1. KTbTe4 (R-3m, no. 166), V_Te (q = 0), Te-rich: ML-r2SCAN+rVV10 energy of formation 0.76 eV
2. MgCd4Te5 (I-4m2), neutral Mg vacancy, Mg-rich: ML-r2SCAN+rVV10 energy of formation 3.97 eV